Output of a DFT surrogate for real and hypothetical materials (not first-principles results).

FePdW2O6 (Cmmm) | ML-r2SCAN+U and HSE06 | strongest infrared line's intensity 2245 km/mol
K2NaVS4 (Fddd) | ML-r2SCAN+rVV10 and r2SCAN | strongest infrared line's intensity 585 km/mol
Dy3CdAlS7 (P63) | ML-r2SCAN and HSE06 | strongest infrared line's intensity 1097 km/mol
Cs2PtCl4 (P4/mmm) | ML-r2SCAN+rVV10 and r2SCAN | strongest infrared line's intensity 157 km/mol
LiBa2Mn2N3 (C2/c) | ML-r2SCAN and HSE06 | strongest infrared line's intensity 1499 km/mol
Pb3ZnMnO6 (R-3c) | ML-r2SCAN+U and HSE06 | strongest infrared line's intensity 2644 km/mol
RbLa2(N3)5 (P2/c) | ML-DFT (r2SCAN) | strongest infrared line's intensity 5598 km/mol
Sr4SbNTe (Cmcm) | ML-r2SCAN+rVV10 and r2SCAN | strongest infrared line's intensity 1452 km/mol
Zn3Cd3Ga2As2S14 (R-3c) | ML-r2SCAN+rVV10 and r2SCAN | strongest infrared line's intensity 1415 km/mol
Y2ZnSe4 (Fd-3m) | ML-r2SCAN+rVV10 and r2SCAN | strongest infrared line's intensity 1280 km/mol
Lu6V2CdSe12 (P-1) | ML-r2SCAN and HSE06 | strongest infrared line's intensity 818 km/mol
CuSe2O6F2 (P-1) | ML-r2SCAN+rVV10 and HSE06 | strongest infrared line's intensity 1133 km/mol
Nd4MnOTe6 (P63mc) | ML-r2SCAN and PBEsol+U | strongest infrared line's intensity 1570 km/mol
K2NaCrF6 (P-43m) | ML-r2SCAN+U and HSE06 | strongest infrared line's intensity 1106 km/mol
PdH2As2O7 (C2/c) | ML-r2SCAN+U and HSE06 | strongest infrared line's intensity 3615 km/mol
LaInAg2O4 (R-3m) | ML-DFT (r2SCAN) | strongest infrared line's intensity 2460 km/mol